BaMgWO5 (P-1), Mg migration by the interstitial mechanism, charge: 2, path: the easiest
functional: ML-r2SCAN on a learned potential's paths
migration barrier: 0.71 eV